# Machine-learning estimates for known or invented materials (not simulated directly)

Pd5GeSb [P63], (11-20) surface
functional: ML-optB88-vdW
surface energy: 1.36 J/m2

triclinic ordered CuNiSn0.5Ge0.5(001) slab [No. 2]
functional: ML-DFT-r2SCAN
surface energy: 1.17 J/m2

monoclinic ZnAs2Te4(11-1) slab [No. 15]
functional: ML-r2SCAN+rVV10
surface energy: 0.27 J/m2

trigonal Fe3Al2N3(10-12) slab [No. 164]
functional: ML-DFT-PBEsol
surface energy: 1.70 J/m2

CuVMo [I4mm], (103) surface
functional: ML-DFT-r2SCAN
surface energy: 2.54 J/m2

Y5Se4 [I4/m], (310) surface
functional: ML-r2SCAN+rVV10
surface energy: 0.73 J/m2

monoclinic Ni2GaAs(10-1) slab [No. 14]
functional: ML-DFT-r2SCAN
surface energy: 1.22 J/m2

monoclinic ordered In2.5Al0.5O2(10-1) slab [No. 10]
functional: ML-DFT-r2SCAN
surface energy: 0.34 J/m2